Source of all values: a machine-learned model estimating the named method's output, not calculations or measurements. Some random noise has been added.

Estimated HSE | an interstitial molybdenum atom attached to a monovacancy with two C substituted in its first shell in silicon-I | attachment energy (one extra neutral interstitial joining a neutral cluster, positive if bound) | about 3.6 eV
The estimated HSE value of the capture energy (drop in energy on adding one neutral interstitial to the neutral cluster) for an interstitial niobium atom held at a cluster of two Mg substituted next to a vacancy in α-Ge is about 2.2 eV.
For Au on Ge's site next to interstitial Li in diamond-cubic Ge (Fd-3m), the E_bind (isolated defects minus complex) for neutral pair from neutral constituents at the estimated HSE level of theory is 1.1 eV.
Estimated HSE puts the total binding energy (fully separated minus clustered, neutral charge states throughout) for a cluster of one Mg and two Sb substituted next to a vacancy in diamond-cubic germanium (Fd-3m) at 4.8 eV.
Entry for the Pd_Si-W_i complex in zinc-blende SiGe (F-43m, alloy with ordered site occupancy): estimated HSE E_b (energy released on pairing) for neutral pair from neutral constituents = 1.89 eV.
Turning to the Ni-Na pair (Ni<sub>Si</sub>–Na<sub>i</sub>) in zinc-blende Si<sub>0.5</sub>Ge<sub>0.5</sub> (an ordered alloy), the estimated HSE binding energy (positive if they attract) (between neutral defects) amounts to 1.1 eV.
